Estimated by a model fitted to DFT

Q: What does estimated r2SCAN+rVV10 give for a Nb2AlC (0001)/La2BiO2 (103) stack?
A: The work of separation is 2.32 J m⁻².

Task: estimate the estimated r2SCAN+rVV10 result for Au(111) on Y2Si2O7(111) (thortveitite structure) (remark: this method failed a lab check: a work of adhesion's change between two substrates).
Answer: work of separation 0.65 J m⁻²

Q: What does estimated r2SCAN+rVV10 give for a tetragonal germanium dioxide (100)/tin monoxide (001) stack?
A: The work of separation is 0.24 J m⁻².

Task: estimate the estimated r2SCAN+rVV10 result for a Ni2In3 (01-11)/silver (111) stack.
Answer: work of separation 1.79 J m⁻²